Learned estimates of DFT results for possibly hypothetical materials:

With ML-r²SCAN, we obtain for MoPt on amorphous SiO2 (remark: a learned potential made the glass) an unrelaxed Wad of 1.0 J/m².